Estimated by a model fitted to DFT

rhombohedral RbLuO2(0001) with a tetragonal Pr2O2Te(101) overlayer
functional: ML-r²SCAN+rVV10
interfacial work of separation: 0.5 J m⁻²

cubic ZnGa2O4(110) with a fcc Co(100) overlayer
functional: ML-r²SCAN+rVV10
remark: this method failed a lab check: work of separation
interfacial work of separation: 1.41 J m⁻²